Machine-learning estimates (not calculations).

amorphous hafnium oxide covered by Re3Fe, with 7 interfacial O atoms per nm²; ML-r2SCAN (remark: a learned potential made the glass); unrelaxed work of adhesion: 2.45 J m⁻²
amorphous alumina covered by largely disordered HfPb; ML-r2SCAN (remark: a learned potential made the glass); unrelaxed work of adhesion: 1.49 J m⁻²
amorphous hafnium oxide covered by NiIr; ML-r2SCAN (remark: a learned potential made the glass); unrelaxed work of adhesion: 2.09 J m⁻²
amorphous zirconia covered by IrNi, with 2 interfacial O atoms per nm²; ML-r2SCAN (remark: a learned potential made the glass); unrelaxed work of adhesion: 2.30 J m⁻²